Q: What does ML-r²SCAN give for a-Si-Ta-O (cation ratio Si:Ta = 96:4) (remark: a learned potential made the glass)?
A: The formation energy is -2.9 eV/atom.

Task: estimate the ML-r²SCAN+D3 result for amorphous Si42Ge3Se43Te12 (remark: a learned potential made the glass).
Answer: formation energy -0.2 eV/atom